| formula | symmetry | functional | result |
|---|---|---|---|
| CsRb3Nb4O12 | I-4 | ML-r2SCAN | maximum thickness-mode electromechanical coupling coefficient k_t² 2.42 % |
| CaAu2GaGe | P4/nmm | ML-r2SCAN | interband contribution to ε_2 at 0.5 eV 56 |
| Li2NbAgO4 | Pbcm | ML-r2SCAN | stiffness coefficient c11 149 GPa |
| Ba2GaRu7 | P-4m2 | ML-r2SCAN | stiffness coefficient c13 43 GPa |
| Cr2NbAl | Immm | ML-r2SCAN | characteristic Debye temperature Θ 498 K |
| Hf3CS2 | P63/mmc | ML-r2SCAN | spectral reflectance R(λ) at 650 nm 62.2 % |
| HfZrCuZn2Al | Cm | ML-r2SCAN | volumetric mass density 8.23 g/cm3 |
| Hf3Ca2Ni3 | P6_3/mcm | ML-r2SCAN | E_coh with spin-orbit coupling 4.62 eV/atom |
| Al2GeBr8 | C2/m | ML-HSE06 | estimated lowest direct bandgap 4.21 eV |
| Y3Sc13C46S6 | P4_2/mnm | ML-r2SCAN | interband ε_2 averaged over 800–2500 nm 11.3 |
| PdMg2 | Fddd | ML-r2SCAN | crystal binding energy relative to isolated atoms 3.08 eV/atom |
| Be2ZnO3 | Imm2 | ML-r2SCAN | phonon free energy F_ph(50 K) 94.8 meV/atom |
| Co3VSb2(PO4)6 | P-1 | ML-r2SCAN+U | CB1–CB2 separation within the CBM spin channel 0.10 eV |
| yttrium diselenide | Immm | ML-r2SCAN+rVV10 | CIE L* 64.5 |
| Ba2La3Fe2 | C2/m | ML-r2SCAN | interband ε_2 averaged over 800–2500 nm 36.9 |
| K3SnF7 | Cm | ML-r2SCAN | electronic polarisability 10.9 Å³ per formula unit |
| Ba7Na8SrSb8 | P-3m1 | ML-r2SCAN+rVV10 | average volume per atom 35.0 Å3/atom |
| Hf2Pd3 | Cmcm | ML-r2SCAN | E_coh with spin-orbit coupling 5.68 eV/atom |
| Y4Hg3F18 | I-43m | ML-HSE06 | estimated direct band gap with SOC 4.89 eV |
| TiW2Co9 | R-3m | ML-r2SCAN | absorptive part ε_2 of the complex permittivity for 633 nm light 38.9 |
| TiPt4Al3 | Pmma | ML-r2SCAN | N(E_F) including spin-orbit coupling 0.383 per eV per atom |
| Ca2MgMoN4 | Pmn2_1 | ML-r2SCAN | effective hole mass along the crystallographic c axis 3.3 mₑ |
| ScZr3C2 | P2/m | ML-r2SCAN | estimated band gap with SOC 0.01 eV |
| Sc4Ag3Sn | R-3m | ML-r2SCAN | spectral reflectance R(λ) at 550 nm 41.7 % |
| BaSr9Ca2Hf12O36 | P-6m2 | ML-r2SCAN | phonon band centre 304 cm⁻¹ |
| Cu2Ge3PtRh6 | Fm-3m | ML-r2SCAN | interband contribution to ε_2 at 3 eV 12.9 |
| Hg2ZrO3 | Pma2 | ML-r2SCAN+rVV10 shifted to the HSE06 gap | energy at which direct absorption first reaches 1 per micrometre 2.76 eV |
| In0.25Al0.1875Ga0.5625As/AlxGa1−xAs (x = 0.375) heterojunction on InP(001) | - | ML-HSE06 with spin–orbit coupling | estimated energy gap of In0.25Al0.1875Ga0.5625As 0.94 eV |
| La2Sc5Be6C10 | P-3m1 | ML-r2SCAN | RMS Fermi velocity 4.16 ×10⁵ m/s |
| ZrS2 (0001) (P-3m1)/OsPd2 (101) (I4/mmm) stack, coincidence cell 3 | - | ML-r2SCAN+rVV10 with HSE06 band edges | conduction band step from OsPd2 to ZrS2 -0.36 eV |
| In2AlP3 | Cc | ML-r2SCAN | maximum energy harvesting figure of merit 0.00 GPa |
| ZrSnBi2Te3S3 | C2 | ML-r2SCAN with spin–orbit coupling | energy separation of the spin-split valence bands 73.22 meV |